| compound | method | interface energy per unit area [J/m2] |
|---|---|---|
| GaN(0001)–NbCrN interface | ML-r²SCAN | 0.00 |
| Si(110)–Rh3Se8 interface, with interfacial S | ML-r²SCAN | 0.23 |
| ZnO(0001)–Tm interface | ML-r²SCAN | -7.10 |
| TaRh3 on Si(111) | ML-r²SCAN | -0.83 |
| InAlAs2(110)–Pd2Si interface | ML-r²SCAN | 0.86 |
| FeB4 on ZnS(110) | ML-r²SCAN | 2.00 |
| BAs(110)–HfSi2 interface | ML-r²SCAN | 0.90 |
| InP(100)–BeAu interface | ML-r²SCAN | 0.66 |
| 4H-SiC(000-1)–IrO2 interface | ML-r²SCAN | -3.73 |
| BAs(001)–Rh2Sb interface | ML-r²SCAN | 0.57 |
| Si(100)–Cr interface | ML-r²SCAN | 1.05 |
| CdTe(110)–HfMo2 interface | ML-r²SCAN | 0.90 |
| Ge(100)–ZrRuSi interface | ML-r²SCAN | 0.89 |
| Pd2Si on AlAs(001) | ML-r²SCAN | 0.99 |
| CdSe(10-10)–Ti5Si3 interface | ML-r²SCAN | 0.24 |
| TiNi3 on BeTe(110) | ML-r²SCAN | 1.32 |
| InP(100)–W2B interface | ML-r²SCAN | 1.50 |
| Nb3Au2 on CdTe(001) | ML-r²SCAN | 0.74 |
| AlGaSb2(001)–TiPt3 interface | ML-r²SCAN | 0.16 |
| H-terminated diamond(100)–RhSi interface | ML-r²SCAN | 1.86 |
| ScSe on InAs(001) | ML-r²SCAN | 0.03 |
| ZnO(000-1)–Ti5Si3 interface | ML-r²SCAN | -2.13 |
| InAlAs2(110)–HfGa3 interface | ML-r²SCAN | 0.94 |
| Mo2B on Si(111), with segregated Au | ML-r²SCAN | 1.14 |
| NbAl3 on c-BN(110) | ML-r²SCAN | 3.58 |
| CdSe(0001)–ZrNi interface | ML-r²SCAN | -0.43 |
| InAlAs2(001)–RhSn2 interface | ML-r²SCAN | 0.87 |
| ScPt3 on AlN(10-10) | ML-r²SCAN | 1.88 |
| Ge(110)–RuB2 interface | ML-r²SCAN | 1.24 |
| Si(110)–TaB2 interface | ML-r²SCAN | 1.09 |
| GaP(110)–RhBi interface | ML-r²SCAN | 0.49 |
| ZnO(0001)–VZn3 interface | ML-r²SCAN | 0.94 |